junction between HgZnSe (Hg fraction 0.5) and Hg<sub>0.125</sub>Cd<sub>0.8125</sub>Mg<sub>0.0625</sub>S<sub>0.4375</sub>Se<sub>0.5625</sub>, (001) orientation, at the in-plane lattice constant of GaAs / ML-HSE06 + spin-orbit coupling (remark: this method failed a lab check) / electron barrier from the first layer into the second: 0.2 eV
AlCu<sub>2</sub>Sc<sub>6</sub> [Immm] / ML-r2SCAN / plasma frequency: 1.5 eV
CuLaOSe<sub>2</sub> [C2/m] / ML-HSE06 / estimated band gap: 0.0 eV
Al<sub>2</sub>Pd<sub>9</sub>Sr [I4<sub>1</sub>/amd] / ML-r2SCAN / estimated band gap: 0.0 eV
I4mm BaSrTi2O6(110) [perovskite (100)] on P21 Te2O5(100) / ML-r2SCAN+rVV10 with HSE06 band edges / valence offset (film less substrate): 1.0 eV
Mg<sub>2</sub>Sb<sub>4</sub>SiI<sub>8</sub> [P3m1], point defect H<sub>i</sub> / an ML model of the study of a defect (r2SCAN+rVV10, against HSE06's band edges) (remark: further charges may be stable) / defect's formation energy in mid-gap, under the growth that favours it: 1.3 eV
HgMgSi<sub>2</sub>P<sub>4</sub> [P6<sub>3</sub>/m] / ML-GW (G0W0 from r2SCAN) / estimated band gap: 2.2 eV
Nb<sub>3</sub>HfSr<sub>5</sub>Ba<sub>3</sub> [P4mm] / ML-r2SCAN / bulk modulus: 18 GPa
Bi(0001)/rutile-type ZnF<sub>2</sub>(110) / ML-r2SCAN+rVV10 with HSE06 band edges / electron barrier: 0.7 eV
cubic LaRu<sub>2</sub>(110) on orthorhombic Cu<sub>3</sub>AsS<sub>4</sub>(010) / ML-r2SCAN+rVV10 with HSE06 band edges (remark: this method failed a lab check) / electron barrier: 0.4 eV
Hf<sub>0.48</sub>Sc<sub>0.28</sub>La<sub>0.24</sub>O<sub>1.74</sub> glass / ML-r2SCAN with HSE06's shift (remark: a learned potential made the glass; this method failed a lab check) / estimated Tauc gap: 5.5 eV
Li<sub>2</sub>BrF<sub>4</sub> [C2/m] / ML-HSE06 / estimated band gap: 2.8 eV
ZnSeF<sub>6</sub> [Pnma] / ML-HSE06 / estimated band gap: 6.2 eV
Si<sub>0.5</sub>Y<sub>0.47</sub>Ti<sub>0.03</sub>O<sub>1.765</sub> glass / ML-r2SCAN (remark: a learned potential made the glass) / formation energy: -3.4 eV/atom
Ga<sub>7</sub>Au<sub>4</sub>La<sub>3</sub> [P3m1] / ML-r2SCAN / estimated band gap: 0.0 eV
Nb<sub>3</sub>ScN<sub>4</sub> [Pm-3m], (1 0 0) facet / ML-RPBE / adsorption energy of C by RPBE: 3.1 eV